# Values estimated by a neural network for real and hypothetical materials (not first-principles results)

* CaAs2O6 in P-31m, S on the As site: ML-r2SCAN with HSE06 band edges (remark: further charges may be stable) ε(+/0) − E_v 4.31 eV
* CdZnGe2As4 in C2/c, Y on Zn's site: ML-r2SCAN with HSE06 band edges (remark: further charges may be stable) ε(+/0) − E_v 0.48 eV
* MgB2C2 in Cmce, P on C's site: ML-r2SCAN with HSE06 band edges (remark: further charges may be stable) ε(+/0) − E_v 1.72 eV
* Lu3Al5O12 in Ia-3d, N on the O site: ML-HSE06 (remark: further charges may be stable) ε(+/0) − E_v 1.86 eV
* InP in F-43m, Se on the P site: ML-r2SCAN+rVV10 with HSE06 band edges (remark: further charges may be stable) ε(+/0) − E_v 1.41 eV
* InSb in P63mc, Zr on Sb's site: ML-HSE06 (remark: further charges may be stable) ε(+/0) − E_v 0.10 eV
* Sr2MgC6O6N6 in R-3, Mg antisite on the Sr site: ML-r2SCAN with HSE06 band edges (remark: further charges may be stable) ε(+/0) − E_v 0.93 eV
* SrO in Fm-3m, La on Sr's site: ML-HSE06 (remark: further charges may be stable) ε(+/0) − E_v 4.83 eV
* GaAlAs2 in I-42d, native As interstitial: ML-HSE06 (remark: further charges may be stable) ε(+/0) − E_v 0.80 eV
* GeO2 in P42/mnm, Sb on the Ge site: ML-r2SCAN with HSE06 band edges (remark: further charges may be stable) ε(+/0) − E_v 3.73 eV
* Zn3(PO4)2 in P21/c, Al on the Zn site: ML-DD-RSH-CAM (remark: further charges may be stable) ε(+/0) − E_v 7.23 eV
* Dy3CrO6 in R-3, Zr on the Dy site: ML-r2SCAN with HSE06 band edges (remark: further charges may be stable; 4f levels left out) ε(+/0) − E_v 3.85 eV